{"formula": "BeCdGe2As4", "sg": "I-4", "case": "interstitial Li", "xc": "an ML model of the study of a defect (r²SCAN, against HSE06's band edges)", "remark": "further charges may be stable", "defect formation energy E_f (EF at midgap, most favorable chemical potentials) [eV]": 0.79}
{"formula": "CdZn₅S₆", "sg": "C2/m, No. 12", "case": "Cd vacancy (V_{Cd}), Δμ at the growth limit of lowest defect ΔHf", "xc": "ML-r²SCAN with HSE06 band edges", "remark": "further charges may be stable", "midgap formation energy [eV]": 0.41}
{"formula": "ordered Mg₀.₂₅Hg₀.₂₅Cd₀.₅S", "sg": "I-42m, No. 121", "case": "interstitial H (Hᵢ), Δμ at the growth limit of lowest defect ΔHf", "xc": "ML-r²SCAN+rVV10 with HSE06 band edges", "remark": "further charges may be stable", "midgap formation energy [eV]": 0.99}
{"formula": "Zr₃Mg₂O₈", "sg": "P6₃mc, No. 186", "case": "Mg vacancy (V_{Mg}), Δμ at the growth limit of lowest defect ΔHf", "xc": "ML-r²SCAN with HSE06 band edges", "remark": "further charges may be stable", "midgap formation energy [eV]": 1.74}
{"formula": "YPO₄", "sg": "I4₁/amd, No. 141", "case": "substitutional Cu on the Y site (Cu_{Y}), Δμ at the growth limit of lowest defect ΔHf", "xc": "ML-r²SCAN with HSE06 band edges", "remark": "further charges may be stable", "midgap formation energy [eV]": 0.32}
{"formula": "MgCaSi₂O₆", "sg": "C2/c, No. 15", "case": "substitutional Cs on the O site (Cs_{O}), Δμ at the growth limit of lowest defect ΔHf", "xc": "ML-r²SCAN with HSE06 band edges", "remark": "further charges may be stable", "midgap formation energy [eV]": 4.20}
{"formula": "NbLuO₄", "sg": "C2/c, No. 15", "case": "substitutional vanadium on the Nb site", "xc": "an ML model of the study of a defect (r²SCAN, against HSE06's band edges)", "remark": "further charges may be stable", "defect formation energy E_f (EF at midgap, most favorable chemical potentials) [eV]": -0.01}
{"formula": "ScAsO4", "sg": "I41/amd", "case": "interstitial Sc, in the growth that favours it most", "xc": "ML-r²SCAN with HSE06 band edges", "remark": "further charges may be stable", "midgap formation energy [eV]": 4.26}